{"compound": "cubic zinc selenide (110) with a cubic lead sulfide (100) overlayer", "method": "ML-r²SCAN+rVV10 with HSE06 band edges", "valence band lineup (PbS measured from ZnSe) [eV]": 0.78}